# ML estimates for known or invented materials

According to ML-r2SCAN meta-GGA, BeNa₂Se₄Sn (space group I4̄) has a predicted bandgap energy of 2.25 eV.
At the ML model of a dielectric-dependent hybrid with spin–orbit coupling level, a SrZr₀.₇₅Hf₀.₂₅O₃/PbTiO₃ heterostructure, coherently strained to (001)-oriented CaTiO₃ (remark: this method failed a lab check) shows a valence band offset (SrZr₀.₇₅Hf₀.₂₅O₃ relative to PbTiO₃) of -1.65 eV.
At the ML-r²SCAN+U and PBEsol+U level, CoO₃Zr (space group R3c) shows a static k value of 21.2.
According to ML-r2SCAN meta-GGA, Be₂O₃Sn (space group Pnma) has a directionally averaged lattice thermal conductivity κl at 300 K for a monoisotopic composition (Peierls–Boltzmann equation, r2SCAN) of 8.5 W/mK.